# Neural-network predictions for real and hypothetical materials (not simulated directly)

We ran ML-HSE06 on AgVF6 (space group C2/m) and found that its high-frequency dielectric constant ε∞ is 3.20. We ran ML-HSE06 on Li4(OH)3I (space group P21/m) and found that its high-frequency dielectric constant ε∞ is 2.44.